{"formula": "Hf₇Ge(CN₂)₁₆(101̄) surface", "sg": "C2", "case": "from the bulk band edges", "xc": "ML-r²SCAN", "E_vac − E_VBM [eV]": 6.8}
{"formula": "Tm₄Te₄Pb₂Se₅", "sg": "Pnma", "case": "Seᵢ migration, path: the easiest", "xc": "ML-r2SCAN+rVV10 on a learned potential's paths", "barrier height for migration [eV]": 0.6}
{"formula": "Li₂Ta₃CuO₆", "sg": "P6₃/mmc", "case": "temperature: 300", "xc": "ML-r²SCAN", "isotopically pure average lattice thermal conductivity at 300 K (r2SCAN, BTE) [W/m·K]": 14}
{"formula": "In0.375Ga0.625As0.0625Sb0.9375/In0.625Ga0.375As on GaSb(001)", "xc": "ML-HSE06 + spin-orbit coupling", "remark": "this method failed a lab check", "conduction band offset (In₀.₆₂₅Ga₀.₃₇₅As relative to In₀.₃₇₅Ga₀.₆₂₅As₀.₀₆₂₅Sb₀.₉₃₇₅) [eV]": -0.7}